# Learned estimates of DFT results for real and hypothetical materials (not simulated directly)

Q: What does ML-r2SCAN+rVV10 give for amorphous Si79P16Al5 oxide (remark: a learned potential made the glass)?
A: The volumetric mass density is 2.27 g/cm3.